Estimates from a network trained on simulations for real and hypothetical materials:

compound; symmetry; theory; shear modulus [GPa]
LiTiB; Cmcm; ML-DFT (r2SCAN); 42.7